Neural-network predictions for materials that may not exist (not calculations)

Zr2Mo2Ru5WAu3 (Pm) was studied in ML-r2SCAN, where its mean linear thermal expansion at 300 K equals 8.0 ppm/K.

Within ML-r²SCAN, quasi-harmonic to first order, LiB3O5 (Pna2_1) is found to have a mean linear thermal expansion at 300 K by r2SCAN of 9.5 10⁻⁶/K.

Within ML-r²SCAN, quasi-harmonic to first order, LaMg5Ni (Cmcm) is found to have a mean linear thermal expansion at 300 K by r2SCAN of 16.9 10⁻⁶/K.

TiAl7Zn42Ga8Si6 (P4/mmm) was studied in ML-r²SCAN, quasi-harmonic to first order, where its mean linear thermal expansion at 300 K by r2SCAN equals 18.9 10⁻⁶/K.

Within ML-r²SCAN, quasi-harmonic to first order, LaNiP (P6_3/mmc) is found to have a mean linear thermal expansion at 300 K by r2SCAN of 10.3 10⁻⁶/K.

Within ML-r²SCAN, quasi-harmonic to first order, K5Sr6Mg7 (P-3m1) is found to have a mean linear thermal expansion at 300 K by r2SCAN of 26.4 10⁻⁶/K.

CuMgPtO4 (Cmcm) was studied in ML-r2SCAN, where its mean linear thermal expansion at 300 K equals 6.6 ppm/K.

VW2B4 (Immm) was studied in ML-r2SCAN, where its mean linear thermal expansion at 300 K equals 5.7 ppm/K.

Within ML-r²SCAN, quasi-harmonic to first order, Zr5InSb2 (I4/mcm) is found to have a mean linear thermal expansion at 300 K by r2SCAN of 8.7 10⁻⁶/K.

AgScS2 (C2/m) was studied in ML-r²SCAN+rVV10, where its mean linear thermal expansion at 300 K equals 12.8 ppm/K.

Within ML-r²SCAN, quasi-harmonic to first order, Mg2GeSiAs4 (I-4) is found to have a mean linear thermal expansion at 300 K by r2SCAN of 5.3 10⁻⁶/K.

La2BeMo2P2O12 (P2_1/c) was studied in ML-r²SCAN+U, where its mean linear thermal expansion at 300 K equals 5.8 ppm/K.

Zr8CAs7 (Fm-3m) was studied in ML-r2SCAN, where its mean linear thermal expansion at 300 K equals 8.8 ppm/K.

Within ML-r2SCAN, K2NiMo2O8 (Cmce) is found to have a mean linear thermal expansion at 300 K of 17.1 ppm/K.

Within ML-r²SCAN, quasi-harmonic to first order, CaMn2P2 (I4/mmm) is found to have a mean linear thermal expansion at 300 K by r2SCAN of 15.6 10⁻⁶/K.

Within ML-r2SCAN, Sm9Ti6Ga11Ru3 (R-3m) is found to have a mean linear thermal expansion at 300 K of 11.0 ppm/K.